ML estimates for possibly hypothetical materials.

When orthorhombic Cd2Cu4(NH2)3F9(301) (Pmn2_1) is calculated with ML-r²SCAN, the surface energy γ is 0.4 J m⁻².
When the (10-10) surface of ScO6Ge6 (P6/mmm) is calculated with ML-r²SCAN, the surface energy γ is 0.3 J m⁻².
We ran ML-r²SCAN+U on monoclinic VPuO4(111) (P2_1/c) and found that its surface energy γ is 0.8 J m⁻².
When orthorhombic Y3Mg4Au4(001) (Immm) is calculated with ML-r²SCAN, the surface energy γ is 1.0 J m⁻².
We ran ML-r²SCAN on cubic Ra2HfTiS6(210) (Fm-3m) and found that its surface energy γ is 0.6 J m⁻².
We ran ML-r²SCAN on rhombohedral Ni3(BO3)2(01-15) (R-3c) and found that its surface energy γ is 1.0 J m⁻².
We ran ML-r²SCAN on the (010) surface of Ta5Nb2V (Pbam) and found that its surface energy γ is 2.5 J m⁻².
We ran ML-r²SCAN on orthorhombic NaCaPbGaSe4(001) (Imma) and found that its surface energy γ is 0.3 J m⁻².